{"compound": "Ca₀.₈Pb₀.₂O glass", "method": "ML-r²SCAN with HSE06's shift", "remark": "a learned potential made the glass; this method failed a lab check", "estimated optical gap E_opt from Tauc extrapolation [eV]": 3.05}
{"compound": "amorphous Al57Ti30Hf13 oxide", "method": "ML-r²SCAN with HSE06's shift", "remark": "a learned potential made the glass; this method failed a lab check", "estimated optical gap E_opt from Tauc extrapolation [eV]": 4.33}
{"compound": "Zr₀.₄₈Ta₀.₂₃Bi₀.₁₆Al₀.₁₃O₁.₉₇ glass", "method": "ML-r²SCAN with HSE06's shift", "remark": "a learned potential made the glass; this method failed a lab check", "estimated optical gap E_opt from Tauc extrapolation [eV]": 4.43}
{"compound": "amorphous Ta77Co23 oxide", "method": "ML-r²SCAN with HSE06's shift", "remark": "a learned potential made the glass; this method failed a lab check", "estimated optical gap E_opt from Tauc extrapolation [eV]": 4.50}
{"compound": "La₀.₉₄Si₀.₀₆O₁.₅₃ glass", "method": "ML-r²SCAN with HSE06's shift", "remark": "a learned potential made the glass; this method failed a lab check", "estimated optical gap E_opt from Tauc extrapolation [eV]": 4.96}
{"compound": "SiAlOxNy glass (Si:Al = 88:12, O:N = 82:18)", "method": "ML-r²SCAN with HSE06's shift", "remark": "a learned potential made the glass; this method failed a lab check", "estimated optical gap E_opt from Tauc extrapolation [eV]": 6.01}
{"compound": "AlSiBOxNy glass (Al:Si:B = 53:29:18, O:N = 64:36)", "method": "ML-r²SCAN with HSE06's shift", "remark": "a learned potential made the glass; this method failed a lab check", "estimated optical gap E_opt from Tauc extrapolation [eV]": 5.21}
{"compound": "Si₀.₃₈Sr₀.₂₇B₀.₂La₀.₁₅O₁.₅₅₅ glass", "method": "ML-r²SCAN with HSE06's shift", "remark": "a learned potential made the glass; this method failed a lab check", "estimated optical gap E_opt from Tauc extrapolation [eV]": 6.36}
{"compound": "Hf₀.₅₇Sc₀.₂₃Si₀.₂O₁.₈₈₅ glass", "method": "ML-r²SCAN with HSE06's shift", "remark": "a learned potential made the glass; this method failed a lab check", "estimated optical gap E_opt from Tauc extrapolation [eV]": 5.66}
{"compound": "As₁₆Ge₅₉S₂₅ glass", "method": "ML-r²SCAN with HSE06's shift", "remark": "a learned potential made the glass; this method failed a lab check", "estimated optical gap E_opt from Tauc extrapolation [eV]": 0.52}
{"compound": "B₀.₄₆Al₀.₃₁Zn₀.₂₃O₁.₃₈₅ glass", "method": "ML-r²SCAN with HSE06's shift", "remark": "a learned potential made the glass; this method failed a lab check", "estimated optical gap E_opt from Tauc extrapolation [eV]": 5.15}
{"compound": "Ta₀.₆₇Hf₀.₂₇Al₀.₀₆O₂.₃₀₅ glass", "method": "ML-r²SCAN with HSE06's shift", "remark": "a learned potential made the glass; this method failed a lab check", "estimated optical gap E_opt from Tauc extrapolation [eV]": 4.77}
{"compound": "amorphous Nb58Te16Bi13Si13 oxide", "method": "ML-r²SCAN with HSE06's shift", "remark": "a learned potential made the glass; this method failed a lab check", "estimated optical gap E_opt from Tauc extrapolation [eV]": 3.97}
{"compound": "amorphous Ge29As31Te40", "method": "ML-r²SCAN with HSE06's shift", "remark": "a learned potential made the glass; this method failed a lab check", "estimated optical gap E_opt from Tauc extrapolation [eV]": 0.57}
{"compound": "amorphous Ta65Hf20Sb15 oxide", "method": "ML-r²SCAN with HSE06's shift", "remark": "a learned potential made the glass; this method failed a lab check", "estimated optical gap E_opt from Tauc extrapolation [eV]": 4.66}
{"compound": "amorphous B74Ca14P12 oxide", "method": "ML-r²SCAN with HSE06's shift", "remark": "a learned potential made the glass; this method failed a lab check", "estimated optical gap E_opt from Tauc extrapolation [eV]": 7.45}
{"compound": "amorphous Al92Sc8 oxynitride with 18% N", "method": "ML-r²SCAN with HSE06's shift", "remark": "a learned potential made the glass; this method failed a lab check", "estimated optical gap E_opt from Tauc extrapolation [eV]": 5.00}
{"compound": "Ta₀.₅Si₀.₂₈Nb₀.₁₄Ti₀.₀₈O₂.₃₂ glass", "method": "ML-r²SCAN with HSE06's shift", "remark": "a learned potential made the glass; this method failed a lab check", "estimated optical gap E_opt from Tauc extrapolation [eV]": 4.54}
{"compound": "Ge₁₇Se₅₆Sn₂₇ glass", "method": "ML-r²SCAN with HSE06's shift", "remark": "a learned potential made the glass; this method failed a lab check", "estimated optical gap E_opt from Tauc extrapolation [eV]": 1.12}
{"compound": "Bi₄₁S₂₆Se₃₃ glass", "method": "ML-r²SCAN with HSE06's shift", "remark": "a learned potential made the glass; this method failed a lab check", "estimated optical gap E_opt from Tauc extrapolation [eV]": 1.46}
{"compound": "amorphous Si88Mg12 oxynitride with 44% N", "method": "ML-r²SCAN with HSE06's shift", "remark": "a learned potential made the glass; this method failed a lab check", "estimated optical gap E_opt from Tauc extrapolation [eV]": 5.24}
{"compound": "amorphous Al50Si26Zn24 oxide", "method": "ML-r²SCAN with HSE06's shift", "remark": "a learned potential made the glass; this method failed a lab check", "estimated optical gap E_opt from Tauc extrapolation [eV]": 4.63}
{"compound": "Al₀.₉Ga₀.₁O₁.₅ glass", "method": "ML-r²SCAN with HSE06's shift", "remark": "a learned potential made the glass; this method failed a lab check", "estimated optical gap E_opt from Tauc extrapolation [eV]": 5.04}
{"compound": "Sb₄₆Si₁₅Te₃₉ glass", "method": "ML-r²SCAN with HSE06's shift", "remark": "a learned potential made the glass; this method failed a lab check", "estimated optical gap E_opt from Tauc extrapolation [eV]": 0.51}
{"compound": "P₀.₉₄Al₀.₀₆O₂.₄₄ glass", "method": "ML-r²SCAN with HSE06's shift", "remark": "a learned potential made the glass; this method failed a lab check", "estimated optical gap E_opt from Tauc extrapolation [eV]": 7.36}
{"compound": "HfLaOxNy glass (Hf:La = 85:15, O:N = 93:7)", "method": "ML-r²SCAN with HSE06's shift", "remark": "a learned potential made the glass; this method failed a lab check", "estimated optical gap E_opt from Tauc extrapolation [eV]": 4.51}
{"compound": "Y₀.₉₅B₀.₀₅O₁.₅ glass", "method": "ML-r²SCAN with HSE06's shift", "remark": "a learned potential made the glass; this method failed a lab check", "estimated optical gap E_opt from Tauc extrapolation [eV]": 5.21}
{"compound": "Bi₂₃In₂₅Se₅₂ glass", "method": "ML-r²SCAN with HSE06's shift", "remark": "a learned potential made the glass; this method failed a lab check", "estimated optical gap E_opt from Tauc extrapolation [eV]": 1.09}
{"compound": "AlLaOxNy glass (Al:La = 66:34, O:N = 55:45)", "method": "ML-r²SCAN with HSE06's shift", "remark": "a learned potential made the glass; this method failed a lab check", "estimated optical gap E_opt from Tauc extrapolation [eV]": 3.82}
{"compound": "amorphous Fe87Ti13 oxide", "method": "ML-r²SCAN with HSE06's shift", "remark": "a learned potential made the glass; this method failed a lab check", "estimated optical gap E_opt from Tauc extrapolation [eV]": 3.86}
{"compound": "As₈Ge₁₄Sb₁₆Se₆₂ glass", "method": "ML-r²SCAN with HSE06's shift", "remark": "a learned potential made the glass; this method failed a lab check", "estimated optical gap E_opt from Tauc extrapolation [eV]": 1.63}
{"compound": "Al₀.₅₂Zr₀.₃₈Ge₀.₁O₁.₇₄ glass", "method": "ML-r²SCAN with HSE06's shift", "remark": "a learned potential made the glass; this method failed a lab check", "estimated optical gap E_opt from Tauc extrapolation [eV]": 5.41}